# Output of a DFT surrogate for real and hypothetical materials (not calculations)

Task: estimate the ML-r²SCAN shifted to the HSE06 gap result for YAg3Te3 (space group R-3).
Answer: direct optical absorption onset E_onset at 10 μm⁻¹ 2.29 eV

Task: estimate the ML-r²SCAN+U shifted to the HSE06 gap result for BaCrAs2O7 (space group P2_1/c).
Answer: direct optical absorption onset E_onset at 10 μm⁻¹ 6.19 eV

Task: estimate the ML-r²SCAN+rVV10 shifted to the HSE06 gap result for SrCaTeS (space group R3m).
Answer: direct optical absorption onset E_onset at 10 μm⁻¹ 3.48 eV

Q: What does ML-r²SCAN shifted to the HSE06 gap give for BaCa3Mg2Co4O16 (space group P2)?
A: The direct optical absorption onset E_onset at 10 μm⁻¹ is 1.94 eV.

Q: What does ML-r²SCAN shifted to the HSE06 gap give for Y2TiS5 (space group Pnma)?
A: The direct optical absorption onset E_onset at 10 μm⁻¹ is 2.40 eV.

Q: What does ML-r²SCAN shifted to the HSE06 gap give for Ba6Sr3InP3N4 (space group P2_1)?
A: The direct optical absorption onset E_onset at 10 μm⁻¹ is 2.29 eV.

Task: estimate the ML-r²SCAN shifted to the HSE06 gap result for Mg3ScIrS6 (space group R-3c).
Answer: direct optical absorption onset E_onset at 10 μm⁻¹ 3.03 eV

Task: estimate the ML-r²SCAN shifted to the HSE06 gap result for SrAl2Ge2O8 (space group C2/c).
Answer: direct optical absorption onset E_onset at 10 μm⁻¹ 7.01 eV

Task: estimate the ML-r²SCAN+rVV10 shifted to the HSE06 gap result for C12H8N2O9P2VZn2 (space group P-1).
Answer: direct optical absorption onset E_onset at 10 μm⁻¹ 4.99 eV

Task: estimate the ML-r²SCAN+rVV10 shifted to the HSE06 gap result for ordered GeSe0.75S0.25 (space group Pm).
Answer: direct optical absorption onset E_onset at 10 μm⁻¹ 2.02 eV

Q: What does ML-r²SCAN shifted to the HSE06 gap give for Y2AsH2F (space group P-3m1)?
A: The direct optical absorption onset E_onset at 10 μm⁻¹ is 2.36 eV.

Task: estimate the ML-r²SCAN shifted to the HSE06 gap result for KSbSi3O9 (space group P-6c2).
Answer: direct optical absorption onset E_onset at 10 μm⁻¹ 7.17 eV

Q: What does ML-r²SCAN+rVV10 shifted to the HSE06 gap give for CuAuGa2Se4 (space group C2/c)?
A: The direct optical absorption onset E_onset at 10 μm⁻¹ is 2.39 eV.

Q: What does ML-r²SCAN+U+rVV10 shifted to the HSE06 gap give for Li4Ni12AsP7O32 (space group P2_1)?
A: The direct optical absorption onset E_onset at 10 μm⁻¹ is 5.04 eV.

Task: estimate the ML-r²SCAN+U+rVV10 shifted to the HSE06 gap result for CsUVCl6 (space group P312).
Answer: direct optical absorption onset E_onset at 10 μm⁻¹ 3.90 eV

Q: What does ML-r²SCAN shifted to the HSE06 gap give for Ag2MgGeS4 (space group I-42m)?
A: The direct optical absorption onset E_onset at 10 μm⁻¹ is 3.20 eV.

Q: What does ML-r²SCAN shifted to the HSE06 gap give for Li2AuF5 (space group Cmcm)?
A: The direct optical absorption onset E_onset at 10 μm⁻¹ is 5.79 eV.

Task: estimate the ML-r²SCAN+rVV10 shifted to the HSE06 gap result for SrHI2 (space group C2/m).
Answer: direct optical absorption onset E_onset at 10 μm⁻¹ 5.58 eV

Q: What does ML-r²SCAN+rVV10 shifted to the HSE06 gap give for Rb2PaMnTe4 (space group P2/m)?
A: The direct optical absorption onset E_onset at 10 μm⁻¹ is 2.35 eV.

Task: estimate the ML-r²SCAN shifted to the HSE06 gap result for AuScTe2 (space group C2/c).
Answer: direct optical absorption onset E_onset at 10 μm⁻¹ 1.72 eV

Task: estimate the ML-r²SCAN shifted to the HSE06 gap result for K2TiO2S (space group C2/c).
Answer: direct optical absorption onset E_onset at 10 μm⁻¹ 4.29 eV

Q: What does ML-r²SCAN shifted to the HSE06 gap give for ordered Hg0.25Zn0.75Se (space group P-43m)?
A: The direct optical absorption onset E_onset at 10 μm⁻¹ is 2.97 eV.

Task: estimate the ML-r²SCAN shifted to the HSE06 gap result for SbSeO3 (space group P1).
Answer: direct optical absorption onset E_onset at 10 μm⁻¹ 4.32 eV

Task: estimate the ML-r²SCAN shifted to the HSE06 gap + spin-orbit coupling result for BiAuSeO (space group R3m).
Answer: direct optical absorption onset E_onset at 10 μm⁻¹ 2.03 eV

Task: estimate the ML-r²SCAN+rVV10 shifted to the HSE06 gap result for C5H8BrN5O6 (space group P-1).
Answer: direct optical absorption onset E_onset at 10 μm⁻¹ 3.66 eV

Task: estimate the ML-r²SCAN+rVV10 shifted to the HSE06 gap result for SiSeF8 (space group P-421m).
Answer: direct optical absorption onset E_onset at 10 μm⁻¹ 6.96 eV

Task: estimate the ML-r²SCAN shifted to the HSE06 gap result for Sr3Sb2S6 (space group C2/c).
Answer: direct optical absorption onset E_onset at 10 μm⁻¹ 3.00 eV

Q: What does ML-r²SCAN+U shifted to the HSE06 gap give for Sr2AgPb2FeO6 (space group Pnc2)?
A: The direct optical absorption onset E_onset at 10 μm⁻¹ is 3.39 eV.

Q: What does ML-r²SCAN+rVV10 shifted to the HSE06 gap give for ordered CaSe0.5S0.5 (space group P-4m2)?
A: The direct optical absorption onset E_onset at 10 μm⁻¹ is 4.55 eV.

Task: estimate the ML-r²SCAN shifted to the HSE06 gap result for Hf3SnO8 (space group P1).
Answer: direct optical absorption onset E_onset at 10 μm⁻¹ 6.05 eV

Q: What does ML-r²SCAN+U+rVV10 shifted to the HSE06 gap give for K9Na2TlCo6Cl24 (space group P21/c)?
A: The direct optical absorption onset E_onset at 10 μm⁻¹ is 4.61 eV.

Task: estimate the ML-r²SCAN shifted to the HSE06 gap result for PbSnF4 (space group P4/nmm).
Answer: direct optical absorption onset E_onset at 10 μm⁻¹ 4.66 eV